| crystal | symmetry | method | formation energy from the elements [eV/atom] |
|---|---|---|---|
| triclinic Cs2KYI6 | P-1 | ML-r2SCAN+rVV10 | -1.72 |
| BaInBrF | Cmcm | ML-r2SCAN meta-GGA | -2.34 |
| orthorhombic RbNaMn2O4 | Cmc2_1 | ML-r2SCAN+U | -1.89 |
| tetragonal Y3Ag4Sb4Au10 | P4/mmm | ML-r2SCAN meta-GGA | -0.40 |
| triclinic Li6Cu6N5SbO24 | P1 | ML-r2SCAN meta-GGA | -1.01 |
| hexagonal Ba3CaMgAu2 | P6_3/m | ML-r2SCAN meta-GGA | -0.47 |
| hexagonal Ni15Ge10Pt2Rh3 | P-62m | ML-r2SCAN meta-GGA | -0.31 |
| TbPuSi2O7 | C2 | ML-r2SCAN meta-GGA | -3.40 |